Estimated by a model fitted to DFT

Sr(111) bonded to C49-structured TiSi2(001) by ML-estimated r2SCAN+rVV10 (remark: this method has passed no lab check, and failed one on pairs that react) → ideal work of separation 1.5 J m⁻²